Compound	Symmetry	System	Theory	Remark	Result
Ba3Co5Ge2O15	Pnma	-	ML-r2SCAN+U and HSE06	-	high-frequency relative permittivity 4.5
a-Al0.9Ba0.1O1.45/4H-SiC interface	-	-	ML-r2SCAN with hybrid band edges	a learned potential made the glass; this method failed a lab check	conduction band offset (Al0.9Ba0.1O1.45 minus 4H-SiC) 1.0 eV
amorphous ZrTiON (27.7 at.% Zr, 8.3 at.% Ti, 48 at.% O and 16 at.% N)	-	-	ML-r2SCAN with HSE06's shift	a learned potential made the glass; this method failed a lab check	predicted optical band gap E_g from the Tauc plot 3.4 eV
RhSbS4	C2/m	-	ML-r2SCAN+rVV10	-	electron effective mass m* 0.8 mₑ
BeSiAs2	I4/mmm	N on Si's site	ML-r2SCAN with HSE06 band edges	further charges may be stable	charge-state transition level (0/1-) referenced to the VBM 0.5 eV
BiMnNbO5	P-1	-	ML-PBEsol+U	-	static dielectric constant 16
Sr8Al3	P-1	neutral aluminum vacancy defect (Vac(Al)), aluminum-rich environment	ML-r²SCAN	-	defect formation energy 1.1 eV
HfZn3Sb4	Cmmm	-	ML-PBEsol + SOC	-	room-temperature resistivity 42 μΩ-cm
IrPdAs (001)	P4/nmm	-	ML-r²SCAN	-	WF 4.6 eV
SrMg6In4	P-6m2	-	ML-r²SCAN	-	G 21 GPa
YCuAl11	C2/m	-	ML-r²SCAN	-	G 36 GPa
hexagonal magnesium telluride (10-10) covered by tetragonal tellurium dioxide (100)	-	-	ML-r2SCAN+rVV10	this method failed a lab check	interfacial work of separation 0.8 J/m^2
amorphous Si84Y16 oxynitride with 14% N	-	-	ML-r²SCAN	a learned potential made the glass	formation energy per atom -2.7 eV atom⁻¹
LaRu4Ge6	Cm	-	ML-r²SCAN	-	predicted bandgap energy 0.0 eV
crystalline HfTaN2/a-HfO2, interfacial oxygen 7 nm⁻²	-	-	ML-r²SCAN	a learned potential made the glass; this method failed a lab check	Φ_m,eff 4.4 eV
germanium monoselenide	R3m	nitrogen on the selenium site (N(Se))	ML-r2SCAN+rVV10 with HSE06 band edges	further charges may be stable	charge-state transition level (0/1-) referenced to the VBM 0.0 eV
manganese metal	P4_132	Pt as a dilute alloying solute	ML-r²SCAN	-	dissolution energy from the elemental solute -1.3 eV
CH7N5O3 (100)	P-1	-	ML-r2SCAN+rVV10	-	ionization potential (IP) 6.1 eV
amorphous HfLaAlON (29.6 at.% Hf, 5.6 at.% La, 4.8 at.% Al, 30 at.% O and 30 at.% N)	-	-	ML-r2SCAN+rVV10	a learned potential made the glass	mass density ρ_m 8.8 g cm⁻³
film of hexagonal lanthanum fluoride selenide (0001) on orthorhombic barium disilicate (100)	-	-	ML-r2SCAN+rVV10 with HSE06 band edges	-	valence band step from BaSi2O5 to LaSeF 2.8 eV
Y4PdOSe6	P6_3mc	neutral palladium vacancy defect (Vac(Pd)), palladium-rich environment	ML-r²SCAN	-	defect formation energy 0.9 eV
MgHgS2	P-4m2	temperature: 300	ML-r²SCAN	-	directionally averaged lattice thermal conductivity κ_l at 300 K for a monoisotopic composition (Peierls–Boltzmann equation, r2SCAN) 2.3 W m⁻¹ K⁻¹
ScZr3N5	P312	-	ML-r2SCAN, quasi-harmonic to first order	-	r²SCAN orientation-averaged coefficient of linear thermal expansion at 300 K 8 ppm/K
Ba3In2O5Cl2	I4/mmm	-	ML-r2SCAN and r2SCAN+rVV10	-	high-frequency relative permittivity 3.8
TiCu3 (100)	Pm-3m	-	ML-r²SCAN	-	specific surface energy 1.9 J/m^2
ML α-In2Se3 (tetrahedral indium down)/zinc(0001) interface	-	-	ML-r2SCAN+rVV10 with HSE06 band edges	this method failed a lab check	electron Schottky barrier 0.2 eV
Zr3AlN	Cmcm	-	ML-r²SCAN	without LO-TO splitting	highest-frequency Γ mode without LO–TO splitting 519 cm^-1
ZrAuGa2	P4/mmm	-	ML-r2SCAN+rVV10	-	formation energy from the elements -0.6 eV atom⁻¹
sodium peroxide	I4_1/a	-	ML-HSE06	-	high-frequency relative permittivity 2.3
largely disordered LaRe/a-SiO2	-	-	ML-r²SCAN	a learned potential made the glass; this method failed a lab check	Φ_m,eff 2.9 eV
ErY15O24	C2	-	ML-r²SCAN	-	G 67 GPa
W4S9O3	R-3c	-	ML-r²SCAN	-	G 19 GPa